Estimates, from a fitted model

# ML-estimated band gap [eV]; ML-estimated highest phonon frequency [cm⁻¹]
Ba0.85Mg0.15LaAgSe3 | 2.18 198
Ca2.55O6Sr0.45W | 3.69 825
Si0.9Sn0.1Sb | 0.94 395
KRb11V4O16 | 3.92 866
Zr2SeN2 (P6_3/mmc) | 2.51 606
GaCuSe1.6S0.4 | 1.84 335
Bi2NiS4 | 0.62 324
Si0.5Ge0.5O2 | 6.80 1077
CdMg2B2O6 | 5.12 1314
LiCu3HfTe4 (P-43m) | 1.77 302
La2CuNiO5 | 1.70 664
Ag2Ge0.96Si0.04S2Se (Imm2) | 1.72 443
CuHg3C6S6N6Cl2 | 2.58 2147
Na2BaP2S6 | 3.85 586
AuGa5Te8 | 0.98 236
AlAgTe1.4Se0.6 | 2.22 343
HfS0.7Se1.3 | 1.40 301
NaCeSe4 | 1.42 243
Al2CdSe2S2 | 3.37 435
La0.75Nd0.25Cu0.4Te2 | 0.48 181
BaTeAgCl | 2.36 182
Ga0.8Sb1.2S0.3 | 0.62 305
Al0.61Ga0.39P (P63mc) | 2.43 459
Sr3MgI2O9 | 3.94 760
Ba4MoP4O | 0.68 574
KNb3(BiO3)4 | 3.04 827
LaVTe4 | 0.19 257
DyInS3 | 1.85 341
Li3AsSeO3 | 3.64 806
Tb3Si2S8Cl | 2.93 597
Fe2I3.97Cl0.03O13 | 2.31 872
Tb4ZnSnSe3N4 | 1.79 576